Compound  Method  Remark  Estimated Tauc optical gap [eV]
amorphous germanium barium silicon oxynitride (Ge$_{0.66}$Ba$_{0.22}$Si$_{0.12}$O$_{1.004}$N$_{0.517}$)  ML-r2SCAN with HSE06's shift  a learned potential made the glass; this method failed a lab check  3.71
amorphous As$_{0.74}$Ga$_{0.15}$Bi$_{0.11}$  ML-r2SCAN with HSE06's shift  a learned potential made the glass; this method failed a lab check  0.86
amorphous In77W16Ga7 oxide  ML-r2SCAN with HSE06's shift  a learned potential made the glass; this method failed a lab check  3.10
amorphous Sn79Co14W7 oxide  ML-r2SCAN with HSE06's shift  a learned potential made the glass; this method failed a lab check  2.77
amorphous Al24As13Ti63  ML-r2SCAN with HSE06's shift  a learned potential made the glass; this method failed a lab check  2.91
amorphous As59Zr41 oxynitride with 48% N  ML-r2SCAN with HSE06's shift  a learned potential made the glass; this method failed a lab check  3.05
amorphous Zr32Ga6Te38Se24  ML-r2SCAN with HSE06's shift  a learned potential made the glass; this method failed a lab check  1.41
amorphous S$_{0.47}$Sb$_{0.27}$Si$_{0.26}$  ML-r2SCAN with HSE06's shift  a learned potential made the glass; this method failed a lab check  1.23